Predictions of a model fitted to DFT for materials that may not exist.

| Compound | Symmetry | Method | Formation energy from the elements [eV per atom] |
|---|---|---|---|
| Ga₄₈V₁₆Ni₇ | No. 2 | ML-r²SCAN+U | -0.28 |
| MgSr₅Si₂ | No. 140 | ML-r²SCAN | -0.32 |
| SnAgGa | No. 186 | ML-r²SCAN | 0.10 |
| Al₅InCa₄Ba | No. 38 | ML-r²SCAN | -0.33 |